Calculated results with some random noise added

approximate HSE06 gives migration of interstitial He in AlAs in F-43m (zinc-blende, charge 0) a rate-limiting migration barrier (in all three dimensions) of 0.93 eV.
approximate HSE06 gives the +1 state of interstitially diffusing Ru in BN in F-43m (zinc-blende, unpaired electrons: 1) a migration barrier (in all three dimensions) of 2.68 eV.
approximate r2SCAN predicts that Zr migration by the vacancy mechanism in Ti in P63/mmc (hcp, on Ti's site, paired with a vacancy of Ti) has a rate-limiting migration barrier (in all three dimensions) of 1.09 eV.
approximate r2SCAN gives interstitial Sn diffusion in WSe2 in P63/mmc (bulk 2H, charge +2) (remark: r2SCAN's barrier changed by -0.26 eV from the smaller supercell to the larger, so it may not be converged in the cell's size) a migration energy (within the (0 0 1) plane) of 1.37 eV.